* platinum gold silicide Pt6AuSi (P-6m2): ML-DFT (r2SCAN) plasma frequency 4.56 eV
* CuFe2Zn4 (Immm): ML-DFT (r2SCAN) plasma frequency 4.62 eV
* FeIrAsO6 (P-31c): ML-r2SCAN+U plasma frequency 1.09 eV
* scandium titanium phosphide ScTi4P5 (R-3m): ML-r2SCAN+rVV10 plasma frequency 3.88 eV
* copper antimonide CuSb (Pmma): ML-DFT (r2SCAN) plasma frequency 5.65 eV
* Cu3NiAg5PdAu (P-42m): ML-DFT (r2SCAN) plasma frequency 6.10 eV
* BaBi3 intermetallic (Pm-3m): ML-r2SCAN+rVV10 plasma frequency 6.29 eV
* gold tin antimonide Au3SnSb (P21/m): ML-r2SCAN+rVV10 plasma frequency 5.27 eV